Crystal  Symmetry  Case  Theory  Remark  Result
SrTiO₃ (100)/GaP (100) junction  -  -  ML-r2SCAN+rVV10 with HSE06 band edges  -  valence offset (film less substrate) -2.06 eV
As  R-3m  dilute Se solute  ML-r2SCAN+rVV10  -  heat of solution from its element 0.08 eV
AlGaN₂ (100) [wurtzite (11-20)] contacted by Ag (111)  -  -  ML-r2SCAN+rVV10 with HSE06 band edges  this method failed a lab check  electron barrier 2.02 eV
LaSc5N6  P63  neutral N vacancy, N-rich  ML-DFT (r2SCAN)  -  defect formation energy 2.62 eV
Ho₂CdGe₂  P4/mbm  -  ML-DFT (r2SCAN)  -  energy of formation -0.81 eV per atom
Sc₁₅Sb₅Se₁₈S₁₂  P2/c  -  ML-r2SCAN+D4  -  bulk modulus 38.3 GPa
La₃YNb₄B₁₆  Pbam  -  ML-DFT (r2SCAN)  -  bulk modulus 195 GPa
Cs₂BiSb  P2₁2₁2₁  (001) surface plane  ML-DFT (r2SCAN)  -  ionization potential 2.04 eV
amorphous Si54Sr46 oxynitride with 33% N  -  -  an ML model of a learned potential  -  density 3.65 g/cm³
Hf₂CoC₂N₆  Pnnm  -  ML-DFT (r2SCAN)  -  electronic permittivity 6.27
Cu5CdP8O20(OH)4  P1  -  ML-r2SCAN+U+rVV10  -  energy of formation -1.83 eV per atom
WO₂(C₃H₁₂N₂)(SO₄)₂·H₂O  P2/c  -  ML-hybrid DFT (HSE06)  -  predicted band gap 4.96 eV